Estimates, from a fitted model

# ML-estimated fundamental band gap [eV]; ML-estimated average atomic volume [Å³]; ML-estimated thermal conductivity [W m⁻¹ K⁻¹]; ML-estimated Debye temperature [K]
RbTb9(Cd2Se9)2, 1.90 28.3 1.50 192
BiSeCl, 1.52 27.4 0.98 149
Zr0.3Hf0.7Se2, 1.04 24.9 3.85 198
Li2Lu0.16In1.84SnSe6, 2.00 26.4 1.47 200
LiMg0.99Zn0.01As, 1.47 19.89 6.6 431
ZrSi2Ag8O10, 2.16 13.93 1.02 260
PrTmTe3, 0.80 31.7 0.93 191
Ba3SnSc2Se8, 1.61 28.3 0.66 219
Cs2NaCrCl6, 2.92 27.8 0.76 201
BaDy2O6, 4.26 14.31 2.27 354
AlV4Se8, 0.18 19.73 2.02 295
AgAsZnS3, 2.12 20.9 0.65 235
Li4SnO4, 4.69 10.34 5.01 559
Ti0.87Bi0.13S2, 0.62 19.94 1.96 306
FeSbSe, 0.26 18.14 5.9 407
Ca2Cs0.3Na0.7IO6 (P21/c), 3.59 13.64 1.62 422
Na3Cu(BO2)5, 2.90 10.78 4.09 491
NiPAs0.24S2.76 (C2/m), 1.52 18.67 4.81 245
LuAl0.3In2.7S6, 1.90 22.3 1.16 254
SrSb2S6, 1.83 24.9 1.36 224
LaSrPO, 1.66 23.3 2.08 302
Ti0.95Hf0.05BrO, 1.91 19.03 3.13 249
Ga0.8As0.134In0.2Sb0.866 (F-43m), 0.54 28.7 5.1 257
SnAs2O7, 4.08 13.62 8.3 411
Sn3AsO4F3, 3.40 16.66 1.42 227
Ba3ZrSn2O9, 4.15 14.24 5.8 524
CsBa4In5Se12, 2.27 31.4 0.50 168
K2Cu11As3Se12Cl9, 1.56 23.2 0.73 199
Rb2ZnSe2, 3.39 32.4 1.03 170
Bi2Pd2.6Be0.4MnO8, 1.15 12.98 2.12 293
NaSbOS, 2.14 20.4 1.65 234
In4FeTe4S3, 1.09 29.1 0.99 181